Properties predicted by machine learning for materials that may not exist.

We ran ML-r2SCAN+rVV10 with HSE06 band edges on Tl(0001) on CaF2(110) (fluorite structure) and found that its electron barrier is 3.91 eV.
When Ta$_2$Sc$_3$N$_6$ [I4/mmm] is calculated with ML-r2SCAN meta-GGA, the mean linear thermal expansion at 300 K is 7.6 ppm/K.
We ran an ML model of the study of adsorption in HSE06 (starting from r2SCAN+rVV10's structures) on the (0001) surface of As2O2Se [R-3m] and found that its adsorption energy of H by HSE06 is 1.07 eV.
When the (101) surface of CsAuClF3 [I-42m] (from the bulk band edges) is calculated with ML-r2SCAN meta-GGA, the ionization potential is 7.28 eV.
When the junction between In$_{0.8125}$Ga$_{0.1875}$As$_{0.5}$P$_{0.5}$ and ZnCdSe (Zn fraction 0.5) on a (001) InP substrate is calculated with ML-HSE06 + spin-orbit coupling (remark: this method failed a lab check), the electron barrier from the first layer into the second is 0.16 eV.
When a molybdenum (111) contact to 1L-ZrS$_2$ is calculated with ML-r2SCAN+rVV10 with HSE06 band edges (remark: this method failed a lab check), the electron barrier is 0.53 eV.
We ran ML-r2SCAN meta-GGA on Al$_3$CoY$_4$ [P4/mmm] and found that its formation energy is -0.36 eV/atom.
We ran ML-r2SCAN meta-GGA on a neutral Cr vacancy in Ta2Cr2N3 [C2/m] (Cr-rich) and found that its formation energy is 1.17 eV.
When Ba2SrTa12S24 [I4/mmm] is calculated with ML-r2SCAN+rVV10, the shear modulus is 35.2 GPa.
When SrTiAs₂O₈ [P3̄, trigonal] is calculated with ML-r2SCAN meta-GGA, the electron effective mass is 3.5 m_e.
When ordered CaS$_{0.5}$Te$_{0.5}$ [Cmcm] is calculated with ML-r2SCAN+rVV10, the estimated band gap is 1.82 eV.
We ran ML-r2SCAN meta-GGA on HfAlB4 [P6/mmm] and found that its resistivity at 300 K is 9.3 μΩ cm.